Estimated by a model fitted to DFT

At the surrogate r2SCAN+rVV10 level, the Hf (0001)/TaSi2 (0001) (C40 type) interface (remark: this method has passed no lab check, and failed one on pairs that react) shows an ideal work of separation (W_sep) of 4.51 J m⁻².
According to surrogate r2SCAN+rVV10, the Pt (111)/NiSi (210) (MnP type) interface (remark: this method has passed no lab check, and failed one on pairs that react) has an ideal work of separation (W_sep) of 3.96 J m⁻².
At the surrogate r2SCAN+rVV10 level, P63/mcm Ti5Si3(0001) on R-3m KPrO2(0001) (remark: this method failed a lab check: work of separation) shows a separation work of 0.86 J m⁻².
According to surrogate r2SCAN+rVV10, the TbTe (100) (Fm-3m)/Ta2C (0001) (P-3m1) interface has a separation work of 2.13 J m⁻².
At the surrogate r2SCAN+rVV10 level, the Ir4Si5 (001) (P2_1/m)/SrBi2O4 (100) (C2/m) interface (remark: this method failed a lab check: work of separation) shows a separation work of 0.96 J m⁻².
According to surrogate r2SCAN+rVV10, the LuRh2 (100) (Fd-3m)/Nb5Si3 (110) (I4/mcm) interface has a separation work of 4.46 J m⁻².
According to surrogate r2SCAN+rVV10, the BiVO4 (001) (Pbcn)/RbSmSe2 (10-14) (R-3m) interface has a separation work of 0.66 J m⁻².
According to surrogate r2SCAN+rVV10, the BiOCl (001) (P4/nmm)/GdGaO3 (001) (Pnma) interface has a separation work of 0.56 J m⁻².
According to surrogate r2SCAN+rVV10, the TiSb2 (112) (I4/mcm)/Mo2N (101) (I4_1/amd) interface has a separation work of 3.12 J m⁻².
At the surrogate r2SCAN+rVV10 level, the Ni (100) (Fm-3m)/NiGe (001) (Pnma) interface shows a separation work of 3.77 J m⁻².
According to surrogate r2SCAN+rVV10, the PdCoO2 (0001) (R-3m)/Al2Ge2O7 (110) (C2/c) interface (remark: this method failed a lab check: work of separation) has a separation work of 1.75 J m⁻².
According to surrogate r2SCAN+rVV10, P63/mmc Co(0001) on Fm-3m PbS(111) (remark: this method failed a lab check: work of separation) has a separation work of 0.7 J m⁻².
At the surrogate r2SCAN+rVV10 level, the MgAu (110) (Pm-3m)/Co2B (211) (I4/mcm) interface shows a separation work of 2.82 J m⁻².
According to surrogate r2SCAN+rVV10, Pnma PtSi(011) on Fm-3m Co(111) has a separation work of 3.35 J m⁻².
At the surrogate r2SCAN+rVV10 level, the W (111) (Im-3m)/Ti6Ge5 (011) (Ibam) interface shows a separation work of 4.42 J m⁻².
According to surrogate r2SCAN+rVV10, the TmTl (111) (Pm-3m)/Ca5P3O12F (0001) (P6_3/m) interface (remark: this method failed a lab check: work of separation) has a separation work of 1.35 J m⁻².
According to surrogate r2SCAN+rVV10, P21/m MoTe2(001) on Cmcm ScGe(111) has a separation work of 0.71 J m⁻².
At the surrogate r2SCAN+rVV10 level, the Al3Sc (111)/HfSi2 (101) (C49 type) interface (remark: this method has passed no lab check, and failed one on pairs that react) shows an ideal work of separation (W_sep) of 2.29 J m⁻².
At the surrogate r2SCAN+rVV10 level, the AlTi4N3 (0001) (P6_3/mmc)/LuRh2 (111) (Fd-3m) interface shows a separation work of 5.51 J m⁻².
According to surrogate r2SCAN+rVV10, the Sr2Nb2O7 (010) (Cmc2_1)/SrHfO3 (001) (Pnma) interface has a separation work of 1.22 J m⁻².
According to surrogate r2SCAN+rVV10, the WB (001) (I4_1/amd)/AuSn (10-10) (P6_3/mmc) interface has a separation work of 1.79 J m⁻².
At the surrogate r2SCAN+rVV10 level, Fm-3m Li2O(111) on Cm ScAl3N4(010) [wurtzite (11-20)] shows a separation work of 1.35 J m⁻².
According to surrogate r2SCAN+rVV10, the CaBr2 (110) (Pnnm)/GeF2 (011) (P2_12_12_1) interface has a separation work of 0.44 J m⁻².
According to surrogate r2SCAN+rVV10, the ZnSe (110) (F-43m)/BaTe2 (112) (I4/mcm) interface has a separation work of 0.5 J m⁻².